Estimates, from a fitted model

ML-estimated atomic volume Ω [Å³]
Cl8H8Nb2O5Zr5, 16.68
AgRbSe2, 29.5
Na3SnTe3, 32.6
Br3O9Y (space group P21/c), 15.21
InLa3MnS7, 23.4
AlCl6Sb, 29.6
F6K2Sn, 15.23
As3LiO12Ti2, 12.65